# Predictions of a model fitted to DFT for real and hypothetical materials (not calculations)

formula, theory, remark, barrier height ΦBn [eV]
Pm-3m HfIr3(100) on P42/mmc PtS(112), ML-r2SCAN+rVV10 with HSE06 band edges, this method failed a lab check, 0.72
MgAg(110) on top of Ta3N5(001), ML-r2SCAN+rVV10 with HSE06 band edges, this method failed a lab check, 0.14